At the ML-r2SCAN, of the electrons alone, at long wavelengths level, SrCaBiTaO6 [P21] shows a refractive index anisotropy (Δn) of 0.057.
According to ML-DFT-r2SCAN, HgAuS2 [Cm] has a refractive index anisotropy (Δn) of 0.894.
According to ML-r2SCANh, of the electrons alone, at long wavelengths, tetragonal F6 Hf2 Mo1 P2 [P4_2/mcm] has a refractive index anisotropy (Δn) of 0.957.
According to ML-DFT-HSE06, monoclinic O6 Pt1 Rb2 Tl2 [C2/m] has a refractive index anisotropy (Δn) of 0.573.
At the ML-r2SCAN+U and HSE06 level, V(BH4)2 [C2/c] shows a refractive index anisotropy (Δn) of 0.084.
At the ML-DFT-HSE06 level, monoclinic silver vanadium phosphorus oxide [C2/m] shows a refractive index anisotropy (Δn) of 0.146.
According to ML-DFT-HSE06, rhombohedral cesium metatitanate [R3] has a refractive index anisotropy (Δn) of 0.057.
According to ML-DFT-r2SCAN, monoclinic Al1 O3 Rb3 [P2_1/c] has a refractive index anisotropy (Δn) of 0.021.
At the ML-r2SCAN+U and HSE06 level, trigonal cadmium metaarsenate [P-31m] shows a refractive index anisotropy (Δn) of 0.125.
At the ML-DFT-r2SCAN level, NaLi3Hg2O4 [Pm] shows a refractive index anisotropy (Δn) of 0.274.
At the ML-DFT-HSE06 level, trigonal Cs4 O7 Rb2 Ti2 [P31c] shows a refractive index anisotropy (Δn) of 0.020.
At the ML-DFT-HSE06 level, orthorhombic P2 Se15 V4 [Fdd2] shows a refractive index anisotropy (Δn) of 0.354.
According to ML-DFT-r2SCAN, monoclinic Ce2 K2 Mg1 Se6 [C2/m] has a refractive index anisotropy (Δn) of 0.661.
At the ML-PBE0, of the electrons alone, at long wavelengths level, monoclinic Ca2 O12 Sr1 Y6 [C2/m] shows a refractive index anisotropy (Δn) of 0.029.
At the ML-DFT-HSE06 level, Ba2TaO3N [Cmcm] shows a refractive index anisotropy (Δn) of 0.339.
According to ML-DFT-r2SCAN, K2TiSe3 [Cmcm] has a refractive index anisotropy (Δn) of 0.619.
According to ML-DFT-r2SCAN, monoclinic zirconium molybdate [C2/c] has a refractive index anisotropy (Δn) of 0.127.
At the ML-r2SCAN and r2SCAN+rVV10 level, BiAsSe3 [Pnma] shows a refractive index anisotropy (Δn) of 0.945.
According to ML-DFT-HSE06, tetragonal Be2 Bi1 Ni1 O6 [I4/m] has a refractive index anisotropy (Δn) of 0.346.
At the ML-DFT-HSE06 level, BeTiOF4 [Pbcm] shows a refractive index anisotropy (Δn) of 0.212.
At the ML-DFT-HSE06 level, rhombohedral Al2 B4 S12 Sr3 [R3m] shows a refractive index anisotropy (Δn) of 0.120.
According to ML-r2SCAN and r2SCAN+rVV10, monoclinic N2 Se2 Te1 [C2/m] has a refractive index anisotropy (Δn) of 1.542.
According to ML-DFT-HSE06, tetragonal Li6 Mo1 N4 [P4_2/nmc] has a refractive index anisotropy (Δn) of 0.134.
At the ML-r2SCAN, of the electrons alone, at long wavelengths level, orthorhombic dysprosium aluminate shows a refractive index anisotropy (Δn) of 0.035.
According to ML-DFT-HSE06, orthorhombic K4 Mn2 O5 [Fddd] has a refractive index anisotropy (Δn) of 0.225.
According to ML-DFT-r2SCAN, RbNdMo2O8 [C2/c] has a refractive index anisotropy (Δn) of 0.048.
At the ML-DFT-HSE06 level, Li2Mg3Si2 [P42mc] shows a refractive index anisotropy (Δn) of 0.055.
According to ML-r2SCAN and r2SCAN+rVV10, LaSe3 [P1] has a refractive index anisotropy (Δn) of 0.592.
According to ML-DFT-HSE06, hexagonal aluminum vanadate [P6_222] has a refractive index anisotropy (Δn) of 0.011.
According to ML-DFT-HSE06, trigonal Al2 O8 Sr3 Zr1 [P-3m1] has a refractive index anisotropy (Δn) of 0.045.
According to ML-r2SCAN+U, of the electrons alone, at long wavelengths, orthorhombic ordered Mo0.25W0.75O3 [Pmmm] has a refractive index anisotropy (Δn) of 0.256.
At the ML-DFT-r2SCAN level, Y4NSe3Cl3 [P63mc] shows a refractive index anisotropy (Δn) of 0.102.